| Crystal | Symmetry | Case | Functional | Remark | Result |
|---|---|---|---|---|---|
| crystalline Ti₃Nb in contact with a-ZrO₂, interfacial oxygen 4.5 nm⁻² | - | - | ML-DFT (r2SCAN) | a learned potential made the glass; this method failed a lab check | Φm,eff 3.59 eV |
| GeSbO₇As | P2₁ | Cdᵢ center, in the growth limit that most favours this defect | ML-r2SCAN with HSE06 band edges | further charges may be stable | defect formation energy E^f for a mid-gap Fermi level 0.18 eV |
| amorphous CoGeTe (atomic ratio Co:Ge:Te = 20:27:53) | - | - | ML-r2SCAN+rVV10 | a learned potential made the glass | material density 5.72 g cm⁻³ |
| P42/mnm ZnF2(110) on F-43m CdSe(110) | - | - | ML-r2SCAN+rVV10 | this method failed a lab check | interface separation energy 0.63 J/m2 |
| ZrSiO₄(101) (zircon type)/Hf(0001) interface | - | - | ML-r2SCAN+rVV10 | this method failed a lab check | work of interfacial separation per unit area 2.06 J/m2 |
| NbFeSb(100) grown on CuGaS₂(101) | - | - | ML-r2SCAN+rVV10 with HSE06 band edges | - | valence band discontinuity ΔEv (positive if higher in NbFeSb) 0.31 eV |
| amorphous SnAgAs (atomic ratio Sn:Ag:As = 19:6:75) | - | - | ML-DFT (r2SCAN) | a learned potential made the glass | εs 25.0 |
| Ti₈Ba₂₂Fr₂O₃₉ | P2/m | - | ML-DFT (r2SCAN) | - | shear modulus μ 29.3 GPa |